crystal, symmetry, case, method, remark, result
MgIrInGa, P2, -, ML-r2SCAN, -, B0 109 GPa
La4GdYO9, P4/mbm, -, ML-HSE06, -, high-frequency dielectric constant ε∞ 3.9
Ca2La2O5, P-43m, -, ML-HSE06, -, static dielectric constant ε0 24
gamma-Ca3(PO4)2, -, point defect Mg_i, ML-HSE06, further charges may be stable, (0/+1) charge transition level above the VBM 6.0 eV
Pb2Bi2Se4O, P-3m1, -, ML-r2SCAN+rVV10, -, r2SCAN-BTE orientationally averaged lattice thermal conductivity at room temperature in the isotopically pure limit 1.0 W/m·K
BL CaHBr, -, -, ML-r2SCAN+rVV10, this method failed a lab check, reversible work of separation per unit interface area 0.28 J m⁻²
"ZnTe0.6875Se0.3125/Hg0.125Zn0.875Se0.1875Te0.8125 heterojunction, strained to ZnSe0.3125Te0.6875 (001)", -, -, ML-HSE06+SOC, this method failed a lab check, hole barrier from ZnSe0.3125Te0.6875 into Hg0.125Zn0.875Se0.1875Te0.8125 -0.2 eV
"film of IrGa on Si(001), with segregated Pt", -, -, ML-r2SCAN, -, areal energy density of the interface -0.2 J m⁻²
Fr2VSeS2, C2/m, -, ML-r2SCAN, -, high-frequency dielectric constant ε∞ 4.2
amorphous lanthanum silicon yttrium oxide (La0.37Si0.32Y0.31O1.66), -, -, an ML model of a learned potential, -, density ρ 4.9 g cm⁻³
SrW2TeO9, P21, -, ML-HSE06, -, estimated band gap Eg 4.7 eV
K2SrCl4, Pbam, -, ML-r2SCAN, without LO-TO splitting, top zone-centre optical mode 223 cm-1
"Ga0.9375Al0.0625N/In0.125Al0.125Ga0.75N heterojunction, strained to GaN (0001)", -, -, ML-HSE06+SOC, this method failed a lab check, hole barrier from Al0.0625Ga0.9375N into In0.125Al0.125Ga0.75N -0.1 eV
amorphous Zn69Si31 oxide, -, -, ML-r2SCAN+rVV10, a learned potential made the glass, ΔEf -2.1 eV atom⁻¹
Ag2InGaO4, C2/m, -, ML-r2SCAN, -, B0 137 GPa
ScGaHf, Pnma, -, ML-r2SCAN, -, modulus of rigidity 53 GPa
Zr2OS3, Cc, -, ML-r2SCAN+rVV10, -, electron effective mass 1.0 m_0
P21/c XeF4(11-1) on Fd-3m Ge(110), -, -, ML-r2SCAN+rVV10 with HSE06 band edges, -, hole barrier from XeF4 into Ge -2.7 eV
RaCaMn2O4, I4/mmm, -, ML-r2SCAN, -, electron effective mass 0.4 m_0
"amorphous Se-Ge-Si-Ga (12 at.% Ge, 10 at.% Si and 6 at.% Ga, balance Se)", -, -, an ML model of a learned potential, -, density ρ 3.8 g cm⁻³
NH4VO2(HAsO4), Pca2_1, -, ML-r2SCAN+rVV10, -, estimated band gap Eg 3.0 eV
amorphous Si40.8Zr1.3O5.8N52.2, -, -, ML-r2SCAN with HSE06's shift, a learned potential made the glass; this method failed a lab check, estimated E_Tauc 3.9 eV
BaSi7N10, Pc, point defect La_Ba, ML-HSE06, further charges may be stable, (0/+1) charge transition level above the VBM 4.1 eV
C9H12N2O2S, P2_1, -, ML-r2SCAN+rVV10, -, electron effective mass 6 m_0